Approximate values from a learned model (not simulated directly).

Within ML-RPBE, the (11$\bar{2}$0) face of hexagonal BaAg$_3$S$_3$ [P6$_3$/m] is found to have an E$_{ads}$ of OH (RPBE) of 0.63 eV. The (131) face of orthorhombic FeAu$_5$ [Cmmm] was studied in an ML model of the study of adsorption in HSE06+D4 (starting from r²SCAN's structures), where its adsorption energy ΔE_H calculated with HSE06+D4 equals -0.20 eV.